Ca5Mg15Ag21Pt2 (P4/nmm) | ML-r2SCAN meta-GGA | resistivity times mean free path along best axis: 13.2 ×10⁻¹⁶ Ω m²
Mo2VB2 (P4/mbm) | ML-r2SCAN meta-GGA | Debye temperature: 751 K
BaYLiTe2S (Cmcm) | ML-r²SCAN+rVV10 | elastic constant (C66): 32.4 GPa
barium digermanate (BaGe2O5) (P-1) | ML-r2SCAN meta-GGA | birefringence: 0.056